Estimates from a network trained on simulations for real and hypothetical materials (not calculations)

With ML-r²SCAN+rVV10, we obtain for a neutral Ag-site vacancy in Ag2CdGeTeSe3 in Cm, #8 (under silver-rich conditions) a formation enthalpy of 0.2 eV.
With ML-r²SCAN+rVV10, we obtain for a neutral Cs-site vacancy in CsAlS3 in P21/c, #14 (under cesium-rich conditions) a formation enthalpy of 4.4 eV.
With ML-r²SCAN, we obtain for a neutral S-site vacancy in KYMnS3 in Cmcm, #63 (under sulfur-rich conditions) a formation enthalpy of 4.2 eV.
Calculations on a neutral Zn vacancy in BaRuZn3 in Pm-3m (Zn-rich) with ML-r²SCAN yield a formation enthalpy of 1.7 eV.
Calculations on a neutral Sb-site vacancy in AlSb2O6 in P42/mnm, #136 (under antimony-rich conditions) with ML-r²SCAN yield a formation enthalpy of 1.7 eV.
With ML-r²SCAN, we obtain for a neutral La vacancy in LaMg2In in Pnma (La-rich) a formation enthalpy of 2.5 eV.
Calculations on a neutral Ti vacancy in TiMoRe2 in Fm-3m (Ti-rich) with ML-r²SCAN yield a formation enthalpy of 4.5 eV.
With ML-r²SCAN, we obtain for a neutral O vacancy in LaIn5(AlO3)6 in P-3 (O-rich) a formation enthalpy of 5.2 eV.
Calculations on a neutral Au vacancy in MgAuO2 in P-1 (Au-rich) with ML-r²SCAN yield a formation enthalpy of 1.2 eV.
With ML-r²SCAN, we obtain for a neutral N vacancy in K2ThN2 in P-3m1 (N-rich) a formation enthalpy of 2.6 eV.
With ML-r²SCAN+rVV10, we obtain for a neutral Po-site vacancy in Be4CdPo5 in I-4, #82 (under polonium-rich conditions) a formation enthalpy of 2.7 eV.
Calculations on a neutral Ag-site vacancy in Hf2VAg3S8 in P-43m, #215 (under silver-rich conditions) with ML-r²SCAN yield a formation enthalpy of 0.8 eV.
Calculations on a neutral P-site vacancy in Ba2InPO6 in Fm-3m, #225 (under phosphorus-rich conditions) with ML-r²SCAN yield a formation enthalpy of 11.8 eV.
With ML-r²SCAN, we obtain for a neutral O vacancy in KBa3Rh6O19 in R3 (O-rich) a formation enthalpy of -0.1 eV.
With ML-r²SCAN, we obtain for a neutral N-site vacancy in Hf12SiN7 in R-3, #148 (under nitrogen-rich conditions) a formation enthalpy of 3.4 eV.
With ML-r²SCAN, we obtain for a neutral C-site vacancy in MgAl4SiB2C6 in I4/mmm, #139 (under carbon-rich conditions) a formation enthalpy of 1.7 eV.
Calculations on a neutral O-site vacancy in Tb3DySe2O4 in P21/c, #14 (under oxygen-rich conditions) with ML-r²SCAN yield a formation enthalpy of 6.8 eV.
With ML-HSE06, we obtain for a neutral Se-site vacancy in CdMn4Se4Te in Imm2, #44 (under selenium-rich conditions) a formation enthalpy of 3.5 eV.
With ML-r²SCAN, we obtain for a neutral S vacancy in RaPb5S6 in R3m (S-rich) a formation enthalpy of 2.5 eV.
Calculations on a neutral O-site vacancy in Sr2ZnReO6 in P21/c, #14 (under oxygen-rich conditions) with ML-r²SCAN yield a formation enthalpy of 4.4 eV.
With ML-r²SCAN, we obtain for a neutral Co-site vacancy in Mg2CoIr5Mo2 in P4/mbm, #127 (under cobalt-rich conditions) a formation enthalpy of 1.4 eV.
With ML-r²SCAN+U, we obtain for a neutral O-site vacancy in AcBiO3 in R3m, #160 (under oxygen-rich conditions) a formation enthalpy of 4.0 eV.
With ML-r²SCAN, we obtain for a neutral Al-site vacancy in antiperovskite Gd3AlC (under aluminum-rich conditions) a formation enthalpy of 2.5 eV.
With ML-r²SCAN, we obtain for a neutral Pr-site vacancy in PrPt2Sn2 in P4/nmm, #129 (under praseodymium-rich conditions) a formation enthalpy of 4.3 eV.
With ML-r²SCAN, we obtain for a neutral As-site vacancy in As5Ir6Pt4 in Imm2, #44 (under arsenic-rich conditions) a formation enthalpy of 2.6 eV.
With ML-r²SCAN, we obtain for a neutral Si-site vacancy in YSe2Si2 in I4/mmm, #139 (under silicon-rich conditions) a formation enthalpy of -0.6 eV.
With ML-r²SCAN, we obtain for a neutral Au-site vacancy in Au7Ag in Pmmm, #47 (under gold-rich conditions) a formation enthalpy of 0.4 eV.
Calculations on a neutral O vacancy in PbY2O5 in C2 (O-rich) with ML-r²SCAN yield a formation enthalpy of 2.0 eV.
With ML-r²SCAN+rVV10, we obtain for a neutral Ag-site vacancy in AgZn2GaSe4 in I-42m, #121 (under silver-rich conditions) a formation enthalpy of 0.8 eV.
Calculations on a neutral Al-site vacancy in LaPdAl4 in Cmcm, #63 (under aluminum-rich conditions) with ML-r²SCAN yield a formation enthalpy of 1.4 eV.
With ML-r²SCAN, we obtain for a neutral O-site vacancy in Mg6Sn3S8O4 in P1, #1 (under oxygen-rich conditions) a formation enthalpy of 3.4 eV.
With ML-r²SCAN, we obtain for a neutral Se-site vacancy in Ac4AsSe3 in Pm-3m, #221 (under selenium-rich conditions) a formation enthalpy of 5.1 eV.